Surrogate-model predictions:

[ML-r²SCAN] Nb3V3In2Ir4W12 (P-4m2): ΔEf = -0.14 eV/atom